Within ML-r2SCAN, melt-quenched amorphous Sr0.59Al0.24Mg0.17O1.12 (remark: a learned potential made the glass) is found to have a formation energy of -2.99 eV/atom. An As vacancy in CdZnGe2As4 (I-4) was studied in ML-HSE06 (remark: further charges may be stable), where its transition level above valence band (0/-1) equals 0.28 eV. Fd-3m ZrMo2(111) on F-43m ZnS(110) was studied in ML-r2SCAN+rVV10 (remark: this method failed a lab check), where its work of separation equals 2.59 J/m². Within ML-r2SCAN, TaGa2 (P-3m1) is found to have a phonon-limited resistivity at 300 K of 25.6 μΩ cm. Within ML-r2SCAN+rVV10, iridium (001) bonded to barium fluoride (111) (remark: this method failed a lab check) is found to have a work of separation of 0.66 J/m². melt-quenched amorphous P17Se49Te34 was studied in ML-r2SCAN (remark: a learned potential made the glass), where its static dielectric constant equals 19.6. Within ML-r2SCAN, the (10-12) surface of EuMg2AcS2 (P-3m1) is found to have a surface energy of 0.59 J/m2. La4BiSeS2 (P2/m) was studied in ML-r2SCAN+rVV10 (remark: without LO-TO splitting), where its top optical phonon equals 230 cm-1. Within an ML model of a learned potential, melt-quenched amorphous LaSiTaOxNy (La:Si:Ta = 51:39:10, O:N = 86:14) is found to have a density of 5.33 g/cm³. melt-quenched amorphous Bi0.77La0.23O1.5 was studied in ML-r2SCAN+rVV10 (remark: a learned potential made the glass), where its Young's modulus equals 43.2 GPa. The (001) face of YInSe2 (C2/m) was studied in ML-r2SCAN+rVV10, where its ionization energy equals 4.93 eV. sodium tetraborate (I41cd) was studied in ML-r2SCAN, where its hole mass equals 7.1 m_e. Within an ML model of a dielectric-dependent hybrid+SOC, YSc0.75In0.25O3/sodium niobate, strained to NdGaO3 (001) (remark: this method failed a lab check) is found to have a hole barrier from the first layer into the second of 0.10 eV. Within ML-HSE06+SOC, In0.8125Al0.1875As0.8125P0.1875/In0.4375Al0.1875Ga0.375As on InP(001) (remark: this method failed a lab check) is found to have an electron barrier from the first layer into the second of 0.03 eV. Within ML-r2SCAN, a neutral Mn vacancy in HfMnCo2 (Fm-3m) (in the manganese-rich limit) is found to have a defect formation energy of 2.38 eV. Within ML-r2SCAN, the (010) face of BaAg2GeS4 (I222) is found to have an ionization energy of 5.44 eV. Within ML-r2SCAN, germanium in nickel at 550 K is found to have a free energy of segregation to grain boundaries of -0.38 eV. Within ML-r2SCAN, W2MoN5 (P31m) is found to have a phonon-limited resistivity at 300 K of 57 μΩ cm. Ba4SrZnSi2O2 (P4/mmm) was studied in ML-r2SCAN+U, where its estimated band gap equals 0.00 eV. Within ML-r2SCAN+U, the (001) face of Sr2Mn(BO3)2 (C2/m) (from the bulk band edges) is found to have an ionization energy of 3.40 eV. Within ML-r2SCAN, the (20-1) face of Sc5PbTe5 (C2/m) is found to have a surface energy of 0.41 J/m2. amorphous Al38Lu27Si20Cs15 oxide was studied in ML-r2SCAN+rVV10 (remark: a learned potential made the glass), where its density equals 4.90 g/cm³. Within ML-r2SCAN+U, Fe2RhBO6 (P21/c) is found to have a mean electron mass of 9.9 m_e. K12Al4Ni4Ge3Se22 (Pnma) was studied in ML-r2SCAN, where its electronic permittivity by r2SCAN equals 4.85. the interface between titanium monoantimonide and Ga2AsP (001) was studied in ML-r2SCAN with HSE06 band edges (remark: this method failed a lab check), where its electron barrier equals 0.95 eV. Y2ScP2 (P4/mbm) was studied in ML-r2SCAN, where its plasma frequency equals 2.27 eV. Within ML-r2SCAN with HSE06 band edges, the interface between lanthanum hexaboride and InGaAs2 (001) (remark: this method failed a lab check) is found to have an electron barrier of -0.20 eV. the interface between dicopper antimonide and cadmium sulfide (000-1) was studied in ML-r2SCAN, where its interface energy equals 0.42 J/m². melt-quenched amorphous Si0.55Ta0.31Ti0.14O2.155 was studied in ML-r2SCAN+rVV10 (remark: a learned potential made the glass), where its formation energy equals -3.01 eV/atom. Within ML-r2SCAN+rVV10 with HSE06 band edges, Fd-3m LiZn(100) on Fm-3m CaF2(110) (remark: this method failed a lab check) is found to have an electron barrier of 2.11 eV. Within ML-r2SCAN+rVV10, the (103) face of RuRh2 (I4/mmm) is found to have a work function of 5.13 eV. Within ML-r2SCAN, La2Bi5Ga (Amm2) is found to have a bulk modulus of 50.9 GPa.